Estimates for ideal, clean interfaces

Task: estimate the ML-predicted r²SCAN+rVV10 result for the Pm-3m TbHg(111)/Pm-3m TiRe(100) interface.
Answer: interface separation energy 3.6 J/m2

Q: What does ML-predicted r²SCAN+rVV10 give for the Amm2 BaTiO3(100)/P-4m2 Si3Ge(110) [diamond structure (100)] interface?
A: The interface separation energy is 1.89 J/m2.

Task: estimate the ML-predicted r²SCAN+rVV10 result for P-6m2 MoP(10-11) on P63/mmc Ho(10-10).
Answer: interface separation energy 3.58 J/m2

Task: estimate the ML-predicted r²SCAN+rVV10 result for the Im-3m Ta(110)/Pm-3m SrTiO3(110) interface (remark: this method failed a lab check: work of separation).
Answer: interface separation energy 2.21 J/m2

Q: What does ML-predicted r²SCAN+rVV10 give for F-43m CdTe(100) on Fm-3m NaCl(100)?
A: The interface separation energy is 0.24 J/m2.

Task: estimate the ML-predicted r²SCAN+rVV10 result for the Fm-3m NbC(100)/P4/nmm BaHCl(001) interface (remark: this method failed a lab check: work of separation).
Answer: interface separation energy 0.51 J/m2

Task: estimate the ML-predicted r²SCAN+rVV10 result for the Cmcm InI(010)/P-3m1 ZrSe2(0001) interface.
Answer: interface separation energy 0.35 J/m2

Q: What does ML-predicted r²SCAN+rVV10 give for the P63/mmc Nb2GaC(10-10)/F-43m ZnSe(110) interface (remark: this method failed a lab check: work of separation)?
A: The interface separation energy is 0.92 J/m2.

Q: What does ML-predicted r²SCAN+rVV10 give for the P63/mmc Tc(0001)/Pnma Pd3B(001) interface?
A: The interface separation energy is 3.95 J/m2.

Q: What does ML-predicted r²SCAN+rVV10 give for the C2/m CoGe(001)/P4/nmm HfSiS(001) interface?
A: The interface separation energy is 1.62 J/m2.

Q: What does ML-predicted r²SCAN+rVV10 give for Im-3m Mo(110) on P6/mmm La10Si8O3(10-10)?
A: The interface separation energy is 2.98 J/m2.

Q: What does ML-predicted r²SCAN+rVV10 give for the I4/m Nb5Se4(100)/Fm-3m RbI(100) interface (remark: this method failed a lab check: work of separation)?
A: The interface separation energy is 0.17 J/m2.